# Machine-learning estimates (not calculations)

ML-r²SCAN run on BaCa3Sn2Rh6 in Cm, #8 finished: predicted bandgap = 0.00 eV
ML-r²SCAN run on La8In2Bi (010) surface in C2/m, #12 finished: vacuum work function = 3.04 eV
ML-r²SCAN run on AgPb5O6 in C2/m, #12 finished: mh* = 2.29 m_0
ML-r2SCAN+rVV10 run on Al(111)–Mo2N(001) interface (remark: this method failed a lab check) finished: separation work = 2.82 J/m²
ML-r2SCAN+rVV10 run on amorphous Sn49In47Te4 oxide (remark: a learned potential made the glass) finished: Young modulus = 115 GPa
ML-r²SCAN run on SmGa12 (001) surface in I4/mmm, #139 finished: surface energy γ = 0.59 J/m²
ML-r²SCAN run on Sr3Re in contact with Al2O3 (remark: a learned potential made the glass) finished: unrelaxed work of separation = 2.44 J/m²
ML-HSE06 run on non-crystalline Te0.63As0.28S0.09 (remark: a learned potential made the glass) finished: predicted band gap excluding tail states = 1.34 eV
ML-r²SCAN run on NaFeTi3Nb17S39 in P1 finished: predicted bandgap = 0.00 eV
ML-r2SCAN+rVV10 run on Re(0001)–IrO2(110) interface (remark: this method failed a lab check) finished: separation work = 3.25 J/m²
ML-r2SCAN+rVV10 run on Rb2HgNiF6 in P21/c, (001) surface finished: surface energy γ = 0.54 J/m²
ML-r2SCAN with HSE06 band edges run on Y5Si3 on H-terminated diamond(001) (remark: this method failed a lab check) finished: Schottky barrier Φn = 3.62 eV
ML-r2SCAN+rVV10 run on cubic RuS2(100) with a hexagonal Ho(10-10) overlayer (remark: this method failed a lab check) finished: ideal work of separation (W_sep) = 3.48 J/m²
ML-r2SCAN+U run on CoV5O12 in P1 finished: mh* = 3.9 m_0
ML-r²SCAN run on RbYZrO4 in P-42_1m, #113 finished: formation energy = -3.32 eV per atom
ML-r²SCAN run on Sc8Co6Si15 in P3m1, #156 finished: predicted bandgap = 0.00 eV
ML-r2SCAN with HSE06 band edges run on neodymium orthoantimonate in P2_1/c, #14, Sc atom occupying a Nd lattice site (ScNd), in the growth that favours it most (remark: further charges may be stable) finished: formation energy with the Fermi level at midgap = 1.12 eV
ML-r²SCAN run on Ba8La3Zr6Cu4Pt6 in P4/nmm finished: plasma energy = 2.12 eV
ML-r²SCAN run on film of NbSn2 on Si(001), with interfacial Ir finished: interfacial energy σ = 0.67 J/m²
ML-r2SCAN+rVV10 run on Im-3m Na(110) on I41/amd BaCu2O2(100) (remark: this method failed a lab check) finished: ideal work of separation (W_sep) = 0.80 J/m²
ML-r²SCAN run on TiSn4N2O8 in Pmm2, #25 finished: bulk modulus = 50.2 GPa
ML-r2SCAN+rVV10 run on non-crystalline Te0.46S0.26P0.16Si0.12 (remark: a learned potential made the glass) finished: Young modulus = 17.2 GPa
ML-HSE06 run on Co2Sn3Te3 in P21/c finished: optical permittivity ε_opt = 21.7
ML-HSE06 run on Cr4Te5S in C2/m, #12 finished: predicted bandgap = 0.00 eV
ML-r²SCAN run on amorphous 30.9Sc2O3·56.1SiO2·12.9Al2O3 (remark: a learned potential made the glass) finished: predicted electronic band gap taking tail states into account = 4.25 eV
ML-r²SCAN run on BaCo2(TeO3)2Br2 in P2_1, #4 finished: average electron effective mass = 10.7 m_0
ML-r2SCAN with HSE06 band edges run on film of Sc3CoC4 on AlN(10-10) (remark: this method failed a lab check) finished: Schottky barrier Φn = 2.56 eV
ML-r²SCAN run on Tb(OH)2Cl in P2_1/m, #11 (remark: without LO-TO splitting) finished: ω_max(Γ) = 3775 cm^-1
ML-HSE06 run on CrAlCTeCl4 (101) surface in P-1, #2, from the bulk band edges finished: valence band maximum below the vacuum level = 6.81 eV
ML-RPBE run on Sc10Ge3Sb3 (11-22) surface in P-62m, #189 finished: RPBE Ead(OH) = -2.42 eV
ML-r2SCAN with HSE06 band edges run on MgSe2 in Pa-3, P on Se's site, in the growth that favours it most (remark: further charges may be stable) finished: formation energy with the Fermi level at midgap = 1.90 eV
ML-r2SCAN and r2SCAN+rVV10 run on molybdenum trisulfide in P-1, #2 finished: optical permittivity ε_opt = 9.4